# Neural-network predictions for materials that may not exist

We ran ML-r2SCAN+rVV10 and r2SCAN on niobium copper silver selenide (Nb2Cu3AgSe8) (Cm) and found that its highest piezoelectric d constant for shear deformation is 10.6 pC/N.